1. Ni2Cu2Zn3 (Cmmm): ML-r²SCAN plasma frequency 6.3 eV
2. BaSrZn5 (Pnma): ML-GGA-PBEsol phonon-limited resistivity at 300 K 82 μΩ cm
3. BaAl2C2 (Pnma): ML-r²SCAN shear modulus 74 GPa
4. Zr2N (I41/amd): ML-r²SCAN phonon-limited resistivity at 300 K 47 μΩ cm
5. Si0.625Ge0.34375Sn0.03125/Ge0.84375Si0.15625 on Si0.4375Ge0.5625(001): ML-HSE06 + spin-orbit coupling (remark: this method failed a lab check) electron barrier from the first layer into the second 0.3 eV
6. TmCoAl4 (Cmcm), Al_i diffusion, path: the easiest: ML-r2SCAN on a learned potential's paths migration barrier 0.4 eV
7. Ti3W13 (R-3m), (20-25) surface: ML-RPBE adsorption energy of CO by RPBE -2.2 eV
8. AlS (Pnnm), S-on-Al antisite defect (S_Al), at the chemical potential limit most favorable to the defect: ML-r2SCAN with HSE06 band edges (remark: further charges may be stable) formation energy with Fermi level in mid gap 2.7 eV
9. Mg15Cu15Sn6Sb5 (P3m1): ML-r2SCAN+rVV10 estimated band gap 0.0 eV
10. Y4CoPdPt7 (P-4m2): ML-r²SCAN estimated band gap 0.0 eV
11. Ru4AlGe3 (R3), (11-20) surface: ML-r²SCAN surface energy 2.1 J/m2
12. gallium phosphide (110) contacted by SrVO3: ML-r²SCAN interface energy -0.2 J/m²
13. Cs2ReO3F3 (Pnma), (101) surface, from the bulk band edges: ML-HSE ionization energy 7.4 eV
14. Ba0.5Ca0.5Hf0.25Sn0.75O3/Ag0.5K0.5TaO3 on Ba0.5Sr0.5TiO3(001): an ML model of a dielectric-dependent hybrid + spin-orbit coupling (remark: this method failed a lab check) hole barrier from the first layer into the second -0.8 eV
15. 1L-ZrS2 contacted by niobium carbide (100): ML-r2SCAN+rVV10 with HSE06 band edges (remark: this method failed a lab check) electron barrier 0.3 eV
16. Pnma YScO3(001) on F-43m SiGe(110): ML-r2SCAN+rVV10 with HSE06 band edges valence offset (film less substrate) -3.7 eV
17. 1L-Bi2Se3 contacted by tungsten(111): ML-r2SCAN+rVV10 with HSE06 band edges (remark: this method failed a lab check) electron barrier -0.5 eV
18. Ga0.0625In0.9375As/Zn0.8125Hg0.1875Te on InAs0.6875Sb0.3125(001): ML-HSE06 + spin-orbit coupling (remark: this method failed a lab check) hole barrier from the first layer into the second 0.0 eV
19. Zr2In2Si3C4N4 (P1), (010) surface: ML-RPBE adsorption energy of H by RPBE -0.6 eV
20. SrPbI4 (P6_222): ML-r²SCAN electronic permittivity 4.5
21. Nb5Si3 on CdS(000-1): ML-r²SCAN interface energy 0.5 J/m²
22. YNa3Si2O7 (P3): ML-r2SCAN, averaged at 300 K, over all directions mean hole mass 10 mₑ
23. LaY3 (Cmcm), La vacancy hopping, path: the easiest: ML-r2SCAN on a learned potential's paths migration barrier 0.7 eV
24. ordered Ca3SbAs0.5P0.5 (P2_1/c), substitutional Nd impurity at the Ca site (Nd_Ca): ML-HSE (remark: further charges may be stable; 4f levels left out) transition level above valence band (+1/0) 1.6 eV
25. AuPd2Ge (Amm2), (100) surface: ML-RPBE adsorption energy of H by RPBE 0.1 eV
26. RbNiF3 (Pm-3m), F_i diffusion, ion charge: -1, path: the easiest: ML-HSE06 on a learned potential's paths migration barrier 0.2 eV
27. K3InSi2SnBSe5 (P-1), temperature: 300: ML-r2SCAN+D4 mean lattice thermal conductivity with one isotope of each element at 300 K by the Boltzmann equation in r2SCAN 0.5 W/(m K)
28. Sr2HS2F (P-6m2): ML-r²SCAN mean electron mass 0.5 m_e
29. MgAlON (Pmc2_1), temp. 300 K: ML-r²SCAN isotopically pure lattice thermal conductivity 66 W/(m K)
30. amorphous Y32Ba31Ni22Al15 oxide: ML-r²SCAN (remark: a learned potential made the glass) static dielectric constant 15
31. Sc3GeSe2 (Immm), (103) surface: ML-r²SCAN surface energy 0.7 J/m2
32. a-Ge–Te–Se (41 at.% Ge, 46 at.% Te and 13 at.% Se): ML-r2SCAN+rVV10 (remark: a learned potential made the glass) density 5.3 g/cm³